- MgS/Sn on MgSe(001): ML-HSE06 with spin–orbit coupling (remark: this method failed a lab check) conduction-band offset (Sn minus MgS) -0.68 eV
- Zn0.3125Cd0.6875Se/In0.5Al0.1875Ga0.3125P on GaAs(001): ML-HSE06 with spin–orbit coupling (remark: this method failed a lab check) conduction-band offset (In0.5Al0.1875Ga0.3125P minus Zn0.3125Cd0.6875Se) 0.76 eV
- SiGe (Ge fraction 0.375)/SiGe (Ge fraction 0.21875) heterojunction on Si(110): ML-HSE06 with spin–orbit coupling (remark: this method failed a lab check) conduction-band offset (Si0.78125Ge0.21875 minus Si0.625Ge0.375) -0.04 eV
- InGaP (In fraction 0.9375)/AlAs heterojunction on Al0.5625Ga0.4375P(001): ML-HSE06 with spin–orbit coupling (remark: this method failed a lab check) conduction-band offset (AlAs minus In0.9375Ga0.0625P) 0.04 eV
- InGaAs (In fraction 0.8125)/In0.5Al0.125Ga0.375As0.8125Sb0.1875 heterojunction on AlP(001): ML-HSE06 with spin–orbit coupling (remark: this method failed a lab check) conduction-band offset (In0.5Al0.125Ga0.375As0.8125Sb0.1875 minus In0.8125Ga0.1875As) 0.26 eV
- ZnSTe (Te fraction 0.5)/AlP heterojunction on AlP(001): ML-HSE06 with spin–orbit coupling (remark: this method failed a lab check) conduction-band offset (AlP minus ZnS0.5Te0.5) -0.54 eV
- GaP/InGaP (In fraction 0.625) heterojunction on GaAs(110): ML-HSE06 with spin–orbit coupling (remark: this method failed a lab check) conduction-band offset (In0.625Ga0.375P minus GaP) -0.05 eV
- Si0.15625Ge0.78125Sn0.0625/Si on GaAs(110): ML-HSE06 with spin–orbit coupling (remark: this method failed a lab check) conduction-band offset (Si minus Si0.15625Ge0.78125Sn0.0625) -0.41 eV
- GeSn (Sn fraction 0.125)/MgSTe (Te fraction 0.125) heterojunction on GaAs(001): ML-HSE06 with spin–orbit coupling (remark: this method failed a lab check) conduction-band offset (MgS0.875Te0.125 minus Ge0.875Sn0.125) 0.58 eV
- In0.0625Ga0.9375As0.6875P0.3125/Hg0.0625Zn0.9375S0.5625Te0.4375 heterojunction on GaAs(001): ML-HSE06 with spin–orbit coupling (remark: this method failed a lab check) conduction-band offset (Hg0.0625Zn0.9375S0.5625Te0.4375 minus In0.0625Ga0.9375As0.6875P0.3125) 0.20 eV
- Si0.6875Ge0.3125/Si0.5625Ge0.3125Sn0.125 on Si0.75Ge0.25(001): ML-HSE06 with spin–orbit coupling (remark: this method failed a lab check) conduction-band offset (Si0.5625Ge0.3125Sn0.125 minus Si0.6875Ge0.3125) -0.01 eV
- In0.0625Al0.125Ga0.8125As/GaP0.875Sb0.125 on GaAs(001): ML-HSE06 with spin–orbit coupling (remark: this method failed a lab check) conduction-band offset (GaP0.875Sb0.125 minus In0.0625Al0.125Ga0.8125As) 0.11 eV